Crystal & Symmetry & Functional & Energy of formation [eV/atom] \\
\hline
Y2Pd5Ga & I4mm & ML-DFT-r2SCAN & -0.9 \\